Throughout this document, values are a machine-learned model's estimates of what the named functional would produce, not calculations or measurements. Some random noise has been added.

For the 1NN complex of the Al-on-Ge substitution with N occupying one Ge site in SiGe, ordered as zinc blende (the real alloy is random), the defect binding energy (pair and separate parts all uncharged, positive means bound) at the ML-estimated HSE06 level of theory is 1.5 eV.
Checked the ML-estimated r2SCAN work of separation (relaxed separated slabs minus the joined interface, per unit area, with the impurity on its preferred side) for RuAl(110) bonded to Y-ended aluminium diboride-type YB2(11-21) with 1/2 ML of N in between (remark: not checked against measurements) and got 1.5 J/m².
The ML-estimated r2SCAN result for the interfacial work of separation of the Li(110)-on-Ta2C(0001) (anti-CdI2 structure) interface carrying Cl at 6.5 atoms per nm² (remark: not checked against measurements) is 0.7 J/m².
Within ML-estimated r2SCAN, the bulk-to-interface transfer energy (dopant energy at the best interface site minus that in the semiconductor) for Pt on SiGe(110) with an interstitial Pt atom at the interface (remark: an idealized interface) comes to -2.18 eV.
The ML-estimated r2SCAN segregation energy (final minus initial energy as the dopant leaves the semiconductor interior for the best interface site) for the VGe2/Si(001) interface with the Mn_i defect (remark: an idealized interface) is -1.79 eV.
Note on one Hf atom in an interstitial position in the first coordination shell of the Ca-on-Ge substitution in SiGe: binding energy (separated minus paired, all defects neutral) with ML-estimated HSE06 is about 2.4 eV.
Using ML-estimated r2SCAN, we find that the best-site segregation energy for the Mg-on-Ge substitution placed at the Ag (fcc)-on-Ge(001) interface (remark: an idealized interface) is -1.7 eV.
The impurity-modified work of separation obtained with ML-estimated r2SCAN for an interface holding F at an areal density of 11.6 nm^-2 between Bi(0001) and La2O3(0001) (A-type sesquioxide structure) (remark: not checked against measurements) is 1.4 J/m².
With the ML-estimated r2SCAN functional, the interface segregation energy (lowest-energy interface site minus semiconductor bulk site) for Sn substituting for Si located at the Si(001)/Ca (fcc) boundary (remark: an idealized interface) works out to -1.7 eV.
